However they are worded, all statements below give machine-learned estimates of the named method's results, not calculations or measurements. Some random noise has been added.

ML-estimated HSE06 predicts the pair binding energy (energy of the isolated neutral defects minus that of the neutral pair) for the P-on-Ge substitution and Bi occupying one O site in adjacent positions in the quartz-type GeO2 lattice to be 1.5 eV.
Note on the K(110)/calcium hexaboride-type LaB6(111) stack with 12.1 H atoms per square nanometre between the layers (remark: this method has passed no lab check, and failed one on pairs that react): relaxed separation energy per unit area with ML-estimated r2SCAN+rVV10 is 1.0 J/m².
The ML-estimated r2SCAN relaxed interfacial work of separation for the Ni(001)-on-PtCoO2(01-12) (delafossite structure) interface carrying 13.8 C atoms per square nanometre (remark: not checked against measurements) is 0.8 J/m².
For reference, the ML-estimated HSE06 pair binding strength (energy by which the neutral pair lies below its separate neutral constituents) for the Sb-on-Ge substitution as a nearest neighbour of substitutional Sc on the Si site in SiGe (F-43m) is 1.5 eV.
If ML-estimated r2SCAN is used for a single Nb interstitial at the interface of Zr5Pb3 on Si(001) (remark: an idealized interface), the resulting interface segregation energy is about -2.6 eV.
